Values estimated by a neural network:

formula  functional  remark  result
GaPSb (Sb content 62.5%)/MgSSe (Se content 6.25%) heterojunction, (001) orientation, at the in-plane lattice constant of ZnSe  ML-HSE06+SOC  this method failed a lab check  ΔE_v (GaP0.375Sb0.625 relative to MgS0.9375Se0.0625) 2.5 eV
ZnS0.4375Te0.5625/Ge0.96875Sn0.03125 on In0.25Al0.75As0.25P0.75(001)  ML-HSE06+SOC  this method failed a lab check  ΔE_v (ZnS0.4375Te0.5625 relative to Ge0.96875Sn0.03125) -1.0 eV